Estimates from a network trained on simulations for real and hypothetical materials.

At the ML-HSE06 level, the V_S defect in Cu₃Zn₃Ba₇S₃F₁₇ [P1] (remark: further charges may be stable) shows a (+/0) donor level above the valence band of 1.05 eV.
According to ML-r²SCAN with HSE06 band edges, vanadium on the Co site in CoC₄O₄·4H₂O [C2/c] (remark: further charges may be stable) has a (+/0) donor level above the valence band of 2.24 eV.
According to ML-DD-RSH-CAM, C on O's site in Mg5(BO3)3F [Pnma] (remark: further charges may be stable) has a (+/0) donor level above the valence band of 3.94 eV.
According to ML-HSE06, the Al_Sn defect in SnTiCa₂Si₂O₁₀ [P1̄] (remark: further charges may be stable) has a (+/0) donor level above the valence band of 1.05 eV.
At the ML-HSE06 level, P on N's site in SiN2 [Pa-3] (remark: further charges may be stable) shows a (+/0) donor level above the valence band of 0.62 eV.
At the ML-HSE06 level, the S_N defect in ZrNCl [P4/nmm] (remark: further charges may be stable) shows a (+/0) donor level above the valence band of 2.89 eV.
At the ML-HSE06 level, the N_O defect in novgorodovaite (Ca₂(C₂O₄)Cl₂·2H₂O) (remark: further charges may be stable) shows a (+/0) donor level above the valence band of 2.90 eV.
At the ML-HSE06 level, the N_As defect in SnMgAsP [I2₁2₁2₁] (remark: further charges may be stable) shows a (+/0) donor level above the valence band of 0.01 eV.
At the ML-HSE06 level, the Oᵢ defect in LiErO₂ (lithium erbium oxide) [C2/c] (remark: further charges may be stable; 4f levels left out) shows a (+/0) donor level above the valence band of 0.63 eV.
At the ML-HSE06 level, the Cr_Ga defect in ordered Ga₀.₅Al₀.₅P [R3m] (remark: further charges may be stable) shows a (+/0) donor level above the valence band of 0.32 eV.
According to ML-HSE06, the Naᵢ defect in CoNa₅O₂Se [P4/mmm] (remark: further charges may be stable) has a (+/0) donor level above the valence band of 2.34 eV.
According to ML-DD-RSH-CAM, the N_Zr defect in Zr₃N₄ (zirconium nitride) [P31c] (remark: further charges may be stable) has a (+/0) donor level above the valence band of 0.81 eV.